compound, symmetry, case, functional, remark, result
rhombohedral Hf3ON, "R3c, no. 161", (02-21) facet, ML-r2SCAN, -, work function Φ 3.32 eV
rhombohedral Ba2Mg(BO3)2, "R-3m, no. 166", -, ML-r2SCAN, -, static dielectric constant κ 11.8
Pt(111)/YAlO3(100) (orthorhombic perovskite type) stack, -, -, ML-r²SCAN+rVV10 with HSE06 band edges, -, n-SBH 4.06 eV
hexagonal PtAsF, "P-6m2, no. 187", (10-11) facet, ML-r²SCAN+rVV10, -, specific surface energy 0.52 J/m²
ML MoSe2/Tl(0001) interface, -, -, ML-r²SCAN+rVV10 with HSE06 band edges, this method failed a lab check, n-SBH 0.36 eV
orthorhombic Ni2IrGa, "Fmmm, no. 69", -, ML-r2SCAN, -, bulk modulus B 229 GPa
cubic calcium selenide, "Fm-3m, no. 225", -, ML-r2SCAN, -, optical dielectric constant calculated with r2SCAN 5.07
"La0.5Y0.5Al0.5Sc0.5O3/Sr0.5Ca0.5Sn0.75Ge0.25O3 interface, pseudomorphic on SrTiO3(001)", -, -, an ML model of a dielectric-dependent hybrid+SOC, this method failed a lab check, valence band discontinuity ΔE_v (positive if higher in the first layer) 0.58 eV